Estimated by a model fitted to DFT

## α-Al2O3, O at an interstitial site directly beside Sn occupying one Al site
estimated HSE06 results
binding energy of the -1 complex: 1.35 eV

## ZB GaAs, first-neighbour pair formed by Mn occupying one Ga site and Mg occupying one Ga site
estimated HSE06 results
neutral binding energy: 0.43 eV

## β-Si3N4 in P63/m, complex of I occupying one N site and P on the Si sublattice at nearest-neighbour separation
ML-estimated HSE06 results
binding energy (positive if they attract) (between neutral defects): 3.18 eV

## 4H-SiC, C interstitial with one Ni atom in an interstitial position as its nearest neighbour
surrogate HSE06 results
binding energy of the -1 complex: 1.59 eV

## wurtzite AlN, one Se atom in place of a host N atom directly beside substitutional Te on the N site
estimated HSE06 results
fixed-charge binding energy (q = +3): -0.57 eV

## polar orthorhombic HfO2, Lu-on-Hf substitution immediately neighbouring the O monovacancy
ML-HSE06 results
binding energy (attraction positive) for Lu_Hf(-1) + v_O(-2) → Lu_Hf–v_O(-3): -0.13 eV

## monoclinic Ga2O3, Y on Ga's site next to Zr on Ga's site
surrogate HSE06 results
binding energy (positive if they attract) (Fermi level at mid-gap): 0.07 eV

## bixbyite In2O3, As_In substitution paired with Mo in place of one In atom
ML-HSE06 results
pair binding energy (As_In(+2) + Mo_In(+3) → As_In–Mo_In(+5)): -1.49 eV

## monoclinic ZrO2 in P21/c, nearest-neighbor pair of Zn at a Zr site and Si at a Zr site
ML-HSE06 results
binding energy (positive if they attract) (Fermi level at the host's own trapped hole's level): 0.6 eV

## zinc-blende InP in F-43m, complex of Be substituting for In and the Ta-on-In substitution at nearest-neighbour separation
ML-estimated HSE06 results
binding energy of the complex formed via Be_In(-1) + Ta_In(+1) → Be_In–Ta_In(0): 0.31 eV

## hexagonal GaN, substitutional Si on the N site adjacent to F at a site normally held by N
surrogate HSE06 results
binding energy (positive if they attract) (F_N(+2) + Si_N(-1) → F_N–Si_N(+1)): 1.24 eV

## alpha-quartz SiO2, single Al atom replacing Si as a nearest neighbour of the Te-on-O substitution
surrogate HSE06 results
complex binding energy, Al_Si(-1) + Te_O(+1) → Al_Si–Te_O(0): 2.02 eV

## silicon, one Ge atom in place of a host Si atom with the Mg-on-Si substitution as its nearest neighbour
ML-predicted HSE06 results
binding energy (positive if they attract) (Ge_Si(0) + Mg_Si(+1) → Ge_Si–Mg_Si(+1)): 0.29 eV

## hexagonal La2O3, substitutional lithium on the lanthanum sublattice paired with strontium on the lanthanum site
ML-HSE06 results
energy released by the reaction Li_La(0) + Sr_La(-1) → Li_La–Sr_La(-1): 0.44 eV

## alpha-quartz GeO2 in P3121, H at an interstitial site directly beside Zr on the Ge sublattice
estimated HSE06 results
binding energy (attraction positive) for Zr_Ge(0) + H_i(-1) → Zr_Ge–H_i(-1): 0.74 eV

## bixbyite Sc2O3, Lu_Sc-Ni_i complex
ML-estimated HSE06 results
binding energy (positive if they attract) (Lu_Sc(0) + Ni_i(-2) → Lu_Sc–Ni_i(-2)): 0.24 eV